A fitted model's guesses for possibly hypothetical materials (not simulated directly):

With ML-DFT-r2SCAN, we obtain for KSrMg6RhO7 in I-4m2 a resistivity times mean free path along best axis of 33.2 ×10⁻¹⁶ Ω m².